Surrogate-model predictions

| compound | case | functional | remark | result |
|---|---|---|---|---|
| m-hafnium oxide | silver–cobalt complex (Ag(Hf)–Co(i)) | ML-estimated HSE | shallow levels aren't counted | transition level above valence band (0/-1) 2.21 eV |
| 3C-silicon carbide | ruthenium–vacancy pair moving on the silicon sublattice, q = +2 | ML-estimated HSE | - | migration barrier 6.57 eV |